Learned estimates of DFT results (not calculations):

| compound | space group | theory | result |
|---|---|---|---|
| Y2OSe2 | C2/m | ML-r²SCAN+rVV10 | m<sub>h</sub>* 0.88 m_e |
| C<sub>6</sub>F<sub>8</sub>N<sub>6</sub> | C2/c, monoclinic | ML-r²SCAN+rVV10 | m<sub>h</sub>* 10.5 m_e |
| MoH<sub>6</sub> | P1, triclinic | ML-r²SCAN+rVV10 | m<sub>h</sub>* 1.38 m_e |
| LiAm2SbO6 | C2/m | ML-DFT-r2SCAN | m<sub>h</sub>* 8.8 m_e |
| Ge<sub>3</sub>(AlF<sub>4</sub>)F<sub>5</sub> | P2<sub>1</sub>/c, monoclinic | ML-r²SCAN+rVV10 | m<sub>h</sub>* 5.7 m_e |
| Np<sub>2</sub>Co<sub>3</sub>Hg<sub>6</sub>Se<sub>7</sub>Cl<sub>15</sub> | C2/m, monoclinic | ML-r²SCAN+rVV10 | m<sub>h</sub>* 9.0 m_e |
| NiCu<sub>2</sub>VCl<sub>6</sub> | P2<sub>1</sub>/c, monoclinic | ML-r²SCAN+U+rVV10 | m<sub>h</sub>* 9.0 m_e |
| AlCdBiSb2Te2Se3 | P-1 | ML-r²SCAN+rVV10 | m<sub>h</sub>* 0.40 m_e |
| Ta2Ti3Mn2Bi2O16 | Cmm2 | ML-r²SCAN+U | m<sub>h</sub>* 8.8 m_e |
| BiAsSe3 | P21/m | ML-r²SCAN+rVV10, without spin-orbit coupling, averaged at 300 K, over all directions | mean hole effective mass m<sub>h</sub>* 0.66 m_e |
| CaMnOSe | P63mc | ML-DFT-r2SCAN | m<sub>h</sub>* 3.3 m_e |
| Ni11As3H39C22O3 | P21/c | ML-r²SCAN+rVV10 | m<sub>h</sub>* 5.5 m_e |
| CsSrUBr<sub>6</sub> | P-31c, trigonal | ML-r²SCAN+U+rVV10 | m<sub>h</sub>* 45 m_e |
| BaAgAsS<sub>3</sub> | C2/m, monoclinic | ML-r²SCAN+rVV10 | m<sub>h</sub>* 1.00 m_e |
| Na2MgMnF6 | Pna21 | ML-r²SCAN+U | m<sub>h</sub>* 22.9 m_e |
| AcScO<sub>3</sub> | R-3c, rhombohedral | ML-DFT-r2SCAN | m<sub>h</sub>* 1.68 m_e |
| NaTmZrTe<sub>2</sub>Se<sub>2</sub> | P2/c, monoclinic | ML-r²SCAN+rVV10 | m<sub>h</sub>* 0.39 m_e |
| CaNiCoF6 | P21 | ML-r²SCAN+U | m<sub>h</sub>* 34 m_e |
| Fr2LiAsF6 | Fm-3m | ML-DFT-r2SCAN | m<sub>h</sub>* 4.7 m_e |
| ZnPt<sub>3</sub>O<sub>7</sub> | R-3, rhombohedral | ML-DFT-r2SCAN | m<sub>h</sub>* 4.1 m_e |
| CoSbS | P2<sub>1</sub>3, cubic | ML-HSE06 with spin-orbit coupling where it matters, averaged at 300 K, over all directions | average hole effective mass (HSE06) 0.53 m_e |
| Ca<sub>6</sub>SrRu<sub>2</sub>O<sub>12</sub> | C2/m, monoclinic | ML-DFT-r2SCAN | m<sub>h</sub>* 7.3 m_e |
| K<sub>2</sub>BaW<sub>2</sub>O<sub>8</sub> | R-3m, rhombohedral | ML-DFT-r2SCAN | m<sub>h</sub>* 5.2 m_e |
| C<sub>7</sub>H<sub>5</sub>N<sub>3</sub>OS | P2<sub>1</sub>/c, monoclinic | an ML model of a calculation of effective masses (r²SCAN on HSE06's structure, without spin-orbit coupling) | mean hole effective mass m<sub>h</sub>* 5.9 m_e |